Estimated by a model fitted to DFT

At the ML-predicted hybrid DFT (HSE06) level, As substituting for Zr adjacent to a native O interstitial in monoclinic zirconium(IV) oxide (remark: shallow levels aren't counted) shows a transition level ε(3-/5-) measured from the VBM of 4.99 eV.
According to ML-hybrid DFT (HSE06), Si substituting for Al adjacent to Si substituting for Al in sapphire (aluminum(III) oxide) (remark: shallow levels aren't counted) has a transition level ε(2+/0) measured from the VBM of 6.29 eV.
According to ML-predicted hybrid DFT (HSE06), Na at an interstitial site adjacent to vanadium at an interstitial site in rhombohedral lanthanum aluminium oxide (R-3c) (remark: shallow levels aren't counted) has a transition level ε(+/0) measured from the VBM of 4.78 eV.
At the surrogate hybrid DFT (HSE06) level, C on Al's site next to Mn on Al's site in wurtzite AlN (P63mc) (remark: shallow levels aren't counted) shows a transition level ε(+/0) measured from the VBM of 1.82 eV.
At the ML-hybrid DFT (HSE06) level, O substituting for N adjacent to P substituting for N in β-trisilicon tetranitride (remark: shallow levels aren't counted) shows a transition level ε(2+/+) measured from the VBM of 0.25 eV.
At the ML-hybrid DFT (HSE06) level, Be substituting for Hf adjacent to La substituting for Hf in o-hafnium(IV) oxide (Pca2₁) (remark: shallow levels aren't counted) shows a transition level ε(+/0) measured from the VBM of 0.75 eV.
According to surrogate hybrid DFT (HSE06), N substituting for O adjacent to Te substituting for O in α-quartz silicon(IV) oxide (remark: shallow levels aren't counted) has a transition level ε(3+/2+) measured from the VBM of 0.28 eV.
According to ML-predicted hybrid DFT (HSE06), Lu on Ge's site next to Y on Ge's site in rutile GeO2 (P42/mnm) (remark: shallow levels aren't counted) has a transition level ε(+/0) measured from the VBM of 0.44 eV.
According to surrogate hybrid DFT (HSE06), Au substituting for C adjacent to Te substituting for Si in 4H-carborundum (remark: shallow levels aren't counted) has a transition level ε(+/0) measured from the VBM of 1.5 eV.
At the surrogate hybrid DFT (HSE06) level, S substituting for O adjacent to a native O interstitial in bixbyite diindium trioxide (remark: shallow levels aren't counted) shows a transition level ε(5+/2+) measured from the VBM of 0.91 eV.
According to ML-estimated hybrid DFT (HSE06), Be substituting for Ga adjacent to Cu substituting for Ga in beta-gallium sesquioxide (remark: shallow levels aren't counted) has a transition level ε(0/-) measured from the VBM of 1.47 eV.
At the surrogate hybrid DFT (HSE06) level, Ta substituting for Ga adjacent to F at an interstitial site in gallium mononitride (remark: shallow levels aren't counted) shows a transition level ε(+/0) measured from the VBM of 2.86 eV.
At the estimated hybrid DFT (HSE06) level, Sr substituting for Hf adjacent to Ti substituting for Hf in ordered Hf₀.₅Zr₀.₅O₂ (Pc) (ordered arrangement of the alloy atoms) (remark: shallow levels aren't counted) shows a transition level ε(0/2-) measured from the VBM of 1.36 eV.
At the surrogate hybrid DFT (HSE06) level, Ge substituting for Zn adjacent to Mn at an interstitial site in indium gallium zinc oxide (P2/m) (ordered arrangement of the alloy atoms) (remark: shallow levels aren't counted) shows a transition level ε(5+/4+) measured from the VBM of 0.56 eV.
At the ML-hybrid DFT (HSE06) level, Ge substituting for B adjacent to Co at an interstitial site in hexagonal boron nitride (remark: shallow levels aren't counted) shows a transition level ε(0/-) measured from the VBM of 5.22 eV.
According to ML-predicted hybrid DFT (HSE06), P substituting for Zr adjacent to Y substituting for Si in zircon-type ZrSiO₄ (remark: shallow levels aren't counted) has a transition level ε(0/2-) measured from the VBM of 4.96 eV.